Estimated by a model fitted to DFT

| crystal | symmetry | case | theory | remark | result |
|---|---|---|---|---|---|
| monoclinic HfO2 | - | first-neighbour pair formed by Ti on the Hf sublattice and the Ta-on-Hf substitution | estimated HSE06 | shallow levels aren't counted | position of the 0/-1 level above the VBM 4.78 eV |
| 4H-SiC | - | extra H atom between lattice sites adjacent to Sr at a site normally held by Si | estimated HSE06 | shallow levels aren't counted | position of the 0/-1 level above the VBM 1.16 eV |
| wurtzite GaN | P63mc | W at a site normally held by Ga directly beside Si at a site normally held by N | ML-HSE06 | shallow levels aren't counted | thermodynamic +3/+2 level above the valence band 0.11 eV |